Within ML-HSE06, a missing zinc atom (V(Zn)) in hexagonal ZnHfN2 [P63/mmc, hexagonal] (remark: further charges may be stable) is found to have a transition level above valence band (0/-1) of 0.17 eV. A lanthanum atom occupying a barium lattice site (La(Ba)) in monoclinic Ba4Ga2O7 [P21/c, monoclinic] was studied in ML-HSE06 (remark: further charges may be stable), where its transition level above valence band (0/-1) equals 4.53 eV. Within ML-r²SCAN with HSE06 band edges, a missing barium atom (V(Ba)) in monoclinic Ba3O(TeO3)2 [P2/c, monoclinic] (remark: further charges may be stable) is found to have a transition level above valence band (0/-1) of 0.91 eV. Within ML-HSE06, a mercury atom occupying a praseodymium lattice site (Hg(Pr)) in monoclinic Pr2(HPO3)3·H2O [P21/c, monoclinic] (remark: further charges may be stable; 4f levels left out) is found to have a transition level above valence band (0/-1) of 1.68 eV. An oxygen-on-fluorine antisite (O(F)) in orthorhombic LuOF [Pmmn, orthorhombic] was studied in ML-HSE06 (remark: further charges may be stable), where its transition level above valence band (0/-1) equals 1.21 eV. Within ML-HSE06, interstitial hydrogen (H(i)) in trigonal Pd3P2S8 [P-3m1, trigonal] (remark: further charges may be stable) is found to have a transition level above valence band (0/-1) of 2.07 eV. A lithium atom occupying a cadmium lattice site (Li(Cd)) in tetragonal CdSiSb2 [I-42d, tetragonal] was studied in ML-r²SCAN+rVV10 with HSE06 band edges (remark: further charges may be stable), where its transition level above valence band (0/-1) equals 0.01 eV. Within ML-r²SCAN with HSE06 band edges, a nitrogen atom occupying an oxygen lattice site (N(O)) in orthorhombic Sr3HfO5 [Pca21, orthorhombic] (remark: further charges may be stable) is found to have a transition level above valence band (0/-1) of 1.95 eV. Within ML-DD-RSH-CAM, a missing tellurium atom (V(Te)) in monoclinic FeIn2Te4 [Cm, monoclinic] (remark: further charges may be stable) is found to have a transition level above valence band (0/-1) of 1.19 eV. A missing zinc atom (V(Zn)) in monoclinic Y6Zn3Hg2Ge4O22 [Cc, monoclinic] was studied in ML-r²SCAN with HSE06 band edges (remark: further charges may be stable), where its transition level above valence band (0/-1) equals 1.16 eV. A phosphorus interstitial (P(i)) in tetragonal InAlP2 [P-4m2, tetragonal] was studied in ML-r²SCAN with HSE06 band edges (remark: further charges may be stable), where its transition level above valence band (0/-1) equals 1.33 eV. Interstitial hydrogen (H(i)) in rhombohedral ZnTiO3 [R-3, rhombohedral] was studied in ML-DD-RSH-CAM (remark: further charges may be stable), where its transition level above valence band (0/-1) equals 5.06 eV. C on N's site in CdSiN2 [Pna21] was studied in ML-r²SCAN with HSE06 band edges (remark: further charges may be stable), where its transition level above valence band (0/-1) equals 1.62 eV. A vanadium atom occupying a terbium lattice site in tetragonal TbSF [P4/nmm, tetragonal] was studied in ML-DD-RSH-CAM (remark: further charges may be stable; 4f levels left out), where its transition level above valence band (0/-1) equals 1.41 eV. Within ML-DD-RSH-CAM, Mn on Ta's site in LaTaO4 [C2/c] (remark: further charges may be stable) is found to have a transition level above valence band (0/-1) of 1.60 eV. A manganese atom occupying a magnesium lattice site (Mn(Mg)) in hexagonal MgCN2 [P63/mmc, hexagonal] was studied in ML-r²SCAN with HSE06 band edges (remark: further charges may be stable), where its transition level above valence band (0/-1) equals 4.66 eV.